In0.25Al0.625Ga0.125Sb/GaSb on InAs0.5625Sb0.4375(110) was studied in ML-HSE06 + spin-orbit coupling (remark: this method failed a lab check), where its CBO (GaSb − In0.25Al0.625Ga0.125Sb) equals -0.68 eV.
A dilute Mn solute in In [I4/mmm] was studied in ML-DFT (r2SCAN), where its enthalpy of dissolution of the solute from its elemental form equals 0.41 eV.
Within ML-DFT (r2SCAN), crystalline NbTaC2 on amorphous ZrO2 with 2 O/nm² between them (remark: a learned potential made the glass; this method failed a lab check) is found to have an effective workfunction Φ_eff of 4.58 eV.
the MgS/InP heterojunction on a (001) InP substrate was studied in ML-HSE06 + spin-orbit coupling (remark: this method failed a lab check), where its VBO (MgS − InP) equals -1.80 eV.